Properties predicted by machine learning for materials that may not exist

ML-HSE06 predicts that amorphous (Ta₂O₅)₀.₅₂₅(SiO₂)₀.₃₆₁(Al₂O₃)₀.₁₁₅ (remark: a learned potential made the glass) has an estimated electronic gap counting tail states of 4.8 eV.

ML-r2SCAN+rVV10 gives EuSrBr₂H₂ in P4mm an electron band mass of 0.6 m_0.

ML-r2SCAN gives Lu₂BaO₄ in Pnma an elastic shear modulus of 72 GPa.

an ML model of the study of a defect (r2SCAN, against HSE06's band edges) gives Al on Cu's site in CuAl2O4 in Pnma (remark: further charges may be stable) a mid-gap defect formation energy in the most favourable chemical-potential limit of 2.1 eV.